formula  symmetry  system  theory  remark  result
M'-type gadolinium orthotantalate  -  substitutional W on the Ta site  an ML model of the study of a defect (r²SCAN, against HSE06's band edges)  further charges may be stable  defect formation energy for a midgap Fermi level, minimized over the allowed atomic chemical potentials -0.45 eV
amorphous Ba19S32Se49  -  -  ML-r²SCAN+rVV10  a learned potential made the glass  Young's modulus of elasticity 19.0 GPa
Au(111) on NbB(010) (CrB structure)  -  -  ML-r²SCAN+rVV10  this method failed a lab check  W_sep 3.63 J/m^2
Cu2ZnGeS4  I-42m  Cu and Zn on each other's sites, charge: 0  ML-DFT-r2SCAN  -  E_f (close antisite pair) 0.18 eV
Sr2TiO4(001) (K2NiF4 structure) with a Re(0001) overlayer  -  -  ML-r²SCAN+rVV10  this method failed a lab check  W_sep 1.11 J/m^2
Ba2O18Ta4Ti3  P2_1/c  -  ML-DFT-r2SCAN  -  estimated Eg 3.30 eV
NaCl-type BeS(100) on top of cubic C(100)  -  -  ML-r²SCAN+rVV10  this method failed a lab check  W_sep 2.28 J/m^2
ordered InSb0.125As0.875  F-43m  neutral Sb vacancy, Sb-rich limit  ML-r²SCAN+rVV10  -  formation energy 2.44 eV
Y2Ti10Cd4In2Ag3  I-4c2  -  ML-DFT-r2SCAN  -  free-carrier plasma frequency 1.68 eV
KMg2CoTc3As5  P-31c  (0001) surface  ML-DFT-r2SCAN  -  electron work function 1.75 eV
B1 LiF(100) on top of SiO2(001) (P4_12_12)  -  -  ML-r²SCAN+rVV10 with HSE06 band edges  -  valence band offset Ev(LiF) − Ev(SiO2) -1.13 eV
Co2Fe4O9  P-3c1  -  ML-GW (G0W0@HSE06)  -  estimated Eg 2.58 eV